At the ML-r2SCAN with HSE06's shift level, glassy silicon tantalum niobium gallium oxide (Ta/(Si+Ta+Nb+Ga) = 0.2, Nb/(Si+Ta+Nb+Ga) = 0.15, Ga/(Si+Ta+Nb+Ga) = 0.12) (remark: a learned potential made the glass; this method failed a lab check) shows a predicted Tauc band gap of 4.74 eV.

According to ML-r2SCAN with HSE06's shift, glassy boron silicon zirconium oxide (Si/(B+Si+Zr) = 0.46, Zr/(B+Si+Zr) = 0.07) (remark: a learned potential made the glass; this method failed a lab check) has a predicted Tauc band gap of 6.45 eV.

According to ML-r2SCAN with HSE06's shift, glassy silicon yttrium boron oxide (Y/(Si+Y+B) = 0.28, B/(Si+Y+B) = 0.04) (remark: a learned potential made the glass; this method failed a lab check) has a predicted Tauc band gap of 6.58 eV.

According to ML-r2SCAN with HSE06's shift, glassy Ti-doped SiO$_2$ (11 cation % Ti) (remark: a learned potential made the glass; this method failed a lab check) has a predicted Tauc band gap of 5.19 eV.

At the ML-r2SCAN with HSE06's shift level, amorphous Ge48Sb11Se41 (remark: a learned potential made the glass; this method failed a lab check) shows a predicted Tauc band gap of 0.59 eV.

According to ML-r2SCAN with HSE06's shift, amorphous Sn88Mg12 oxide (remark: a learned potential made the glass; this method failed a lab check) has a predicted Tauc band gap of 2.31 eV.

According to ML-r2SCAN with HSE06's shift, glassy hafnium bismuth magnesium oxide (Bi/(Hf+Bi+Mg) = 0.24, Mg/(Hf+Bi+Mg) = 0.18) (remark: a learned potential made the glass; this method failed a lab check) has a predicted Tauc band gap of 4.04 eV.

At the ML-r2SCAN with HSE06's shift level, amorphous Sn86Ge10La4 oxide (remark: a learned potential made the glass; this method failed a lab check) shows a predicted Tauc band gap of 2.39 eV.